{"formula": "BeAl2O4(101)/Mo(110) interface", "xc": "ML-r²SCAN+rVV10 with HSE06 band edges", "barrier height ΦBn [eV]": 4.2}